Estimated by a model fitted to DFT

B2 VTc(110)/orthorhombic ScGe(001) interface | estimated r2SCAN+rVV10 | interface separation energy: 3.31 J/m²
cubic Rb2SnCl6(110)/cubic BaSnO3(110) interface | estimated r2SCAN+rVV10 | interface separation energy: 0.37 J/m²
Ia-3 Sc2O3(110) on P-3m1 SnSe2(0001) | estimated r2SCAN+rVV10 | interface separation energy: 0.46 J/m²
Ti(0001) on HfO2(100) (polar orthorhombic hafnia structure) | estimated r2SCAN+rVV10 (remark: this method failed a lab check: a work of adhesion's change between two substrates) | work of interfacial separation per unit area: 3.08 J/m²
cubic GaN(110)/orthorhombic LaGaO3(100) interface | estimated r2SCAN+rVV10 | interface separation energy: 2.45 J/m²
Fm-3m LaMg3(110) on P-3m1 Mg3Nb6O11(11-20) | estimated r2SCAN+rVV10 (remark: this method failed a lab check: work of separation) | interface separation energy: 2.26 J/m²
hexagonal Co(0001)/cubic SnF3(110) interface | estimated r2SCAN+rVV10 (remark: this method failed a lab check: work of separation) | interface separation energy: 1.03 J/m²
cubic ZrRu(110)/B2 HoMg(110) interface | estimated r2SCAN+rVV10 | interface separation energy: 3 J/m²